These calculated values have been blurred a little, so none is exact

Formula  Space group  Case  Method  Remark  Result
monoclinic HfO2  -  nearest-neighbour pair of Ta on the Hf sublattice and substitutional Sc on the Hf site  approximate HSE06  -  binding energy (positive if they attract) (Sc_Hf(-1) + Ta_Hf(0) → Sc_Hf–Ta_Hf(-1)) -0.27 eV
diamond cubic Si  Fd-3m  In occupying one Si site next to Si at an interstitial site  approximate HSE06  -  pair binding energy (In_Si(-1) + Si_i(+2) → In_Si–Si_i(+1)) 1.54 eV
zincite (ZnO)  -  Cl at a site normally held by O next to Cu occupying one Zn site  approximate HSE06  -  association energy for Cl_O(+1) + Cu_Zn(0) + e⁻ → Cl_O–Cu_Zn(0) 1.11 eV
fluorite CaF2  -  V_F-V_F complex  approximate HSE06  -  binding energy for all-neutral constituents 0.25 eV
InGaZnO4  P2/m  vacancy of In next to a vacancy of O, an ordered alloy  approximate HSE06  -  binding energy (positive if they attract) (Fermi level at the conduction band's bottom) 1.64 eV
4H-SiC  -  first-neighbour pair formed by substitutional Al on the Si site and an interstitial F atom  approximate HSE06  -  binding energy at E_F = the valence band's top 0.94 eV
wurtzite GaN  -  Sn on Ga's site next to interstitial H  approximate HSE06  -  complex binding energy, Sn_Ga(+1) + H_i(+1) → Sn_Ga–H_i(+2) 0.03 eV
HfZrO4  Pc  Al on Hf's site next to W on Hf's site, an ordered alloy  approximate HSE06  the host may rearrange around Al_Hf(+1)  binding energy at E_F = the host's own trapped hole's level 0.37 eV
β-Ga2O3  -  Cl_O-Ti_Ga pair  approximate HSE06  -  binding energy (positive if they attract) (Fermi level at the host's own trapped hole's level) -0.55 eV
monoclinic ZrO2  P21/c  F atom occupying an O site next to substitutional Ti on the Zr sublattice  approximate HSE06  -  binding energy of the +1 complex 0.3 eV
hafnon, HfSiO4  -  1NN complex of a vacancy on the O sublattice with the V_Si defect  approximate HSE06  v_O–v_Si can rearrange into a lower defect; v_Si(-4) may not be converged; v_Si can rearrange into a lower defect  binding energy evaluated at mid-gap 5.24 eV
wurtzite BeO  -  B_Be-F_O pair  approximate HSE06  B_Be–F_O can rearrange into a lower defect  energy lowering upon pairing, B_Be(+1) + F_O(+1) → B_Be–F_O(+2) -0.71 eV